# ML estimates for real and hypothetical materials

[ML-r2SCAN+rVV10] Fm-3m HfN (100) on Fd-3m Si (110) (remark: this method failed a lab check): work per unit area to separate the interface into two free surfaces = 2.28 J/m^2
[ML-r²SCAN] a-Co83Ni17 (remark: a learned potential made the glass): ΔE_f = 0.09 eV per atom